Estimated by a model fitted to DFT

Crystal	Method	Remark	Separation work [J/m²]
GdSb (100)/Nb3S4 (10-10)	estimated r2SCAN+rVV10	-	1.51
Fm-3m LaTe(100) on Cmcm YSi(111)	estimated r2SCAN+rVV10	-	1.32
Tb (0001)/Hf2N2S (01-11)	estimated r2SCAN+rVV10	this method failed a lab check: work of separation	2.49
Fm-3m InTe(110) on Cmcm YGe3(010)	estimated r2SCAN+rVV10	-	1.65
Cu2ZnSiTe4 (110)/LiAlSi (110)	estimated r2SCAN+rVV10	-	0.89
Ti5Si3 (0001)/Mo (100)	estimated r2SCAN+rVV10	-	4.33
Pt2Ge3 (100)/Pt5Se4 (001)	estimated r2SCAN+rVV10	-	1.64
Zr2InN (0001)/Ba2NF (10-14)	estimated r2SCAN+rVV10	this method failed a lab check: work of separation	1.65
V3Sb (110)/ZrC (100)	estimated r2SCAN+rVV10	-	3.7
P-6m2 WN(10-10) on Fm-3m PbSe(110)	estimated r2SCAN+rVV10	this method failed a lab check: work of separation	0.63
Pm-3m PaIr3(111) on Fm-3m PbF2(111)	estimated r2SCAN+rVV10	this method failed a lab check: work of separation	1.52
hexagonal ZnS (10-10)/KLaO2 (0001)	estimated r2SCAN+rVV10	-	0.3
Pm-3m ScPd3(111) on P-3m1 Co2AlSi2(01-11)	estimated r2SCAN+rVV10	-	3.15
P4/mmm CuAu(101) on P4/mmm K2PdCl4(201)	estimated r2SCAN+rVV10	this method failed a lab check: work of separation	0.48
PtGe (101)/LaH2 (110)	estimated r2SCAN+rVV10	-	1.84
YPt2 (111)/NbGa3 (101)	estimated r2SCAN+rVV10	-	3.28